Surrogate-model predictions

Task: estimate the ML-HSE06 result for a nearest-neighbor pair of substitutional Ge on the Al sublattice and a Ga_Al substitution in theta-Al2O3.
Answer: Fermi-level-dependent binding energy at mid-gap -0.01 eV

Task: estimate the surrogate HSE06 result for the nearest-neighbour pair of an extra C atom between lattice sites and Cd at a site normally held by Ga in wurtzite GaN in P63mc.
Answer: Fermi-level-dependent binding energy at the conduction band's bottom 0.2 eV

Q: What does ML-HSE06 give for a complex of selenium at a silicon site and a manganese atom at an interstitial site in silicon?
A: The binding energy (attraction positive) for Se_Si(0) + Mn_i(0) → Se_Si–Mn_i(0) is 1.05 eV.

Task: estimate the ML-estimated HSE06 result for Sn on Hf's site next to interstitial K in ferroelectric orthorhombic HfO2.
Answer: binding energy for Sn_Hf(-2) + K_i(+1) → Sn_Hf–K_i(-1) 0.79 eV